Estimated by a model fitted to DFT

- GaN (P63mc), Cd migration by the vacancy mechanism, wurtzite, on Ga's site, paired with a vacancy of Ga, charge -4: ML-predicted DFT-HSE06 migration barrier 2.2 eV
- monoclinic HfO$_{2}$ (P2$_{1}$/c), $\mathrm{Be_{Hf}}$–$\mathrm{V_{O}}$: surrogate DFT-HSE06 binding energy (neutral defects, isolated defects minus complex) 7.14 eV
- ordered Hf$_{0.5}$Zr$_{0.5}$O$_{2}$ (Pc), $\mathrm{K_{Zr}}$–$\mathrm{La_{Zr}}$, chemically ordered alloy: estimated DFT-HSE06 (remark: shallow levels aren't counted) transition level ε(+/0) measured from the VBM 0.69 eV
- θ-Al$_{2}$O$_{3}$ (C2/m), $\mathrm{W_{Al}}$–$\mathrm{V_{O}}$: ML-estimated DFT-HSE06 (remark: shallow levels aren't counted) transition level ε(2+/+) measured down from the CBM 3.78 eV
- 4H-CSi, $\mathrm{S_{Si}}$–$\mathrm{Cu_{i}}$: ML-DFT-HSE06 binding energy ($\mathrm{S_{Si}}^{2+}$ + $\mathrm{Cu_{i}}^{+}$ ⇌ ($\mathrm{S_{Si}}$–$\mathrm{Cu_{i}}$)$^{3+}$, isolated defects minus complex) -0.87 eV
- InP, $\mathrm{B_{In}}$–$\mathrm{Mn_{In}}$: ML-predicted DFT-HSE06 binding energy ($\mathrm{B_{In}}^{0}$ + $\mathrm{Mn_{In}}^{+}$ ⇌ ($\mathrm{B_{In}}$–$\mathrm{Mn_{In}}$)$^{+}$, isolated defects minus complex) 0.05 eV
- monoclinic ZrO2 (P21/c), Mg on Zr's site next to Na on Zr's site: ML-DFT-HSE06 binding energy ($\mathrm{Mg_{Zr}}^{0}$ + $\mathrm{Na_{Zr}}^{-}$ ⇌ ($\mathrm{Mg_{Zr}}$–$\mathrm{Na_{Zr}}$)$^{-}$, isolated defects minus complex) 1.07 eV
- AsGa, $\mathrm{Zr_{Ga}}$–$\mathrm{V_{Ga}}$: surrogate DFT-HSE06 binding energy ($\mathrm{Zr_{Ga}}^{+}$ + $\mathrm{V_{Ga}}^{2-}$ ⇌ ($\mathrm{Zr_{Ga}}$–$\mathrm{V_{Ga}}$)$^{-}$, isolated defects minus complex) 0.8 eV
- hexagonal BN, interstitial Lu ($\mathrm{Lu_{i}}$) diffusion, 1+ charge state: ML-predicted DFT-HSE06 migration barrier 0.36 eV
- SiGe (F-43m), Mn migration by the interstitial mechanism, ordered zinc-blende, charge -1: ML-predicted DFT-HSE06 migration barrier 0.73 eV
- alpha-quartz SiO2 (P3221), Te on O's site next to interstitial H: ML-DFT-HSE06 binding energy (Fermi level at the valence band maximum, isolated defects minus complex) -1.06 eV
- wurtzite AlN (P63mc), B on Al's site next to Cd on Al's site: ML-DFT-HSE06 binding energy ($\mathrm{B_{Al}}^{0}$ + $\mathrm{Cd_{Al}}^{-}$ ⇌ ($\mathrm{B_{Al}}$–$\mathrm{Cd_{Al}}$)$^{-}$, isolated defects minus complex) 0.26 eV